Estimates, from a fitted model

ML-estimated refractive index
Ga4SiO8 (C2/m): 1.84
KGa2Nb2H5O11 (P212121): 1.82
SrLi3Ga3HCl13: 1.65
RbSrBr3: 1.63
AlOF: 1.56
K4CaNi3F12 (R-3m): 1.45
TlMnH3: 2.53
Zn0.6Cu0.4O: 2.23
Cu2Mg2Lu12S22: 2.49
CaCd(SiO3)2: 1.73
Se0.85Zr0.15O2 (Pbcn): 1.94
Cs4ZrSn2Cl16: 1.67
Tl2PbCl6: 2.00
K3ErS3Cl12: 1.72
FeH2SeO5: 1.86
Er0.99Gd0.01ClO (P4/nmm): 1.94